Compound  Symmetry  Case  Theory  Formation energy [eV]
LiNi7Nb8O32  C2, monoclinic  neutral V_O, O-rich  ML-r2SCAN meta-GGA  0.3